Estimates, from a fitted model

Columns: ML-estimated fundamental gap [eV]; ML-estimated thermal conductivity κ [W/(m K)]; ML-estimated shear modulus [GPa]
Al0.9In0.1As0.02P0.98: 2.42 16.7 45.0
YBi2Cl0.96F0.04O4: 2.49 1.91 37.6
K2TeC2 [P-3m1, #164]: 2.97 2.56 11.8
Ca3Ba3ClO8: 4.34 1.44 39.2
Rb0.95K0.05BrO3: 5.26 0.97 11.7
SrZn0.5Mg1.5As2: 1.53 3.14 37.6
La0.93Ba0.07TiO3: 0.32 3.33 66
Ta6Sb3S25V: 1.35 1.20 15.1
SrBeGeSe4: 2.46 1.30 20.7
CuGaS0.2Se1.8: 1.71 2.98 30.6
LaBSe3: 2.12 1.27 20.2
EuZn0.06Cd1.94P2: 1.23 3.16 34.4
Mn1.65Cu1.3S1.7: 1.87 2.13 31.6
YbVSb4O9: 2.07 1.88 28.5
CaLa4Sn4O15: 4.57 2.50 79
ErH3: 2.55 6.7 56
Sc(CsTe)3: 2.51 0.57 6.0
GeSb2Se4: 0.72 0.74 21.5
Sn0.9Ge0.1S2: 2.37 2.59 17.6
CuGa0.29Cr0.71O2: 2.94 3.82 61
FeMoSF: 1.07 4.02 45.5
RbYSnS4: 2.53 1.23 14.5
KSrCS3F: 4.10 1.15 13.2
Ti0.99V0.01Co2O4 [Fd-3m]: 2.25 3.71 57
CdTe0.03S0.97F0.06: 2.37 3.42 16.8
Cu2.26CdIn0.74S4 [F-43m, #216]: 1.43 3.12 23.5
Ag1.5Cu0.5PS4Tl2: 2.10 0.308 13.3
TiCoSb0.8Bi0.2: 0.89 15.3 74
RbScTe2: 1.70 1.50 19.2
Ta0.15Hf0.5N0.5O1.85: 3.14 2.44 44.1
CoSbTe: 0.26 5.4 67
Ca3Ir2O7: 0.27 4.76 55